compound; space group; functional; remark; result
a-SiScOxNy (Si:Sc = 95:5, O:N = 64:36); -; ML-HSE06 hybrid DFT; a learned potential made the glass; predicted E_g including tail states 4.31 eV
CoNiLa2O6; R-3; ML-r²SCAN+U and HSE06; -; static ε_r 23.8